Surrogate-model predictions for possibly hypothetical materials

Task: estimate the ML-r2SCAN+rVV10, without spin-orbit coupling, over all directions result for NaLiBi2Te2Se2 (R-3m).
Answer: electron effective mass m* 0.21 m0

Task: estimate the ML-r2SCAN result for HgF₂ (#205).
Answer: electron effective mass m* 0.3 m0